Learned estimates of DFT results for possibly hypothetical materials.

1. GaSYZn2 (Imm2, No. 44): ML-DFT (r2SCAN) resistivity scaling figure of merit ρλ for the best axis 15.4 ×10⁻¹⁶ Ω m²
2. Rb2NaBa2W2O8(AsO4) (P-1): ML-DFT (r2SCAN) total magnetic moment per atom 0.000 μB per atom
3. Pm-3m NdCd(110) on P42/mnm TiO2(110): ML-r2SCAN+rVV10 interface dipole potential step ΔV -1.53 eV
4. As4CaNi8 (I4/m, No. 87): ML-DFT (r2SCAN) interband part of Im ε(ω) at a photon energy of 2 eV 14.2
5. CaPaSe4Tl2 (I4/mmm, No. 139): ML-r2SCAN+rVV10 Debye sound velocity v_D 1.96 km s⁻¹
6. Ba2LaO9Ti3 (Cmmm, No. 65): ML-r2SCAN+U ρλ 40.2 ×10⁻¹⁶ Ω m²
7. Hf2Pd3O2 (C2/m): ML-DFT (r2SCAN) B/G ratio 3.03
8. ditungsten carbide (101) contact to AgLaOS(001), coincidence cell 4: ML-r2SCAN+rVV10 with HSE06 band edges (remark: this method failed a lab check) hole Schottky barrier 1.63 eV